formula, symmetry, system, theory, remark, (0/−) CTL above the VBM [eV]
SiP2, Pbam, C on P's site, ML-r2SCAN+rVV10 with HSE06 band edges, further charges may be stable, 0.72
Zn2GeSiP4, "I-4, No. 82", C-on-P substitution (CP), ML-DD-RSH-CAM, further charges may be stable, 0.03
ordered ZnTe0.5Se0.5, "R3m, No. 160", Te-on-Zn antisite (TeZn), ML-HSE, further charges may be stable, 1.12
iridium oxide IrO2, "P3121, No. 152", Al-on-Ir substitution (AlIr), ML-DD-RSH-CAM, further charges may be stable, 0.67
silver niobium sulfide Ag3NbS4, "P-43m, No. 215", N-on-Nb substitution (NNb), ML-r2SCAN+rVV10 with HSE06 band edges, further charges may be stable, 1.40
ScSbSe3, Pnma, Au on Sb's site, ML-HSE, further charges may be stable, 0.46
Ba3PdNb2O9, P-3m1, Sm on Pd's site, ML-r2SCAN with HSE06 band edges, further charges may be stable; 4f levels left out, 2.61
Ag2CdSnTe4, I-42m, Sb on Sn's site, ML-HSE, further charges may be stable, 0.70
scandium platinum oxide Sc2Pt2O7, "Fd-3m, No. 227", Pt-on-Sc antisite (PtSc), ML-r2SCAN with HSE06 band edges, further charges may be stable, 1.99
lithium magnesium bromide Li2MgBr4, "Cmmm, No. 65", vacant Br site (VBr), ML-r2SCAN with HSE06 band edges, further charges may be stable, 4.71
cobalt tungsten sulfide Co2WS4, "I-42m, No. 121", vacant Co site (VCo), ML-r2SCAN+rVV10 with HSE06 band edges, further charges may be stable, 0.79
RaLaGaAsAuS7, "Cmcm, No. 63", vacant Au site (VAu), ML-r2SCAN+rVV10 with HSE06 band edges, further charges may be stable, 0.45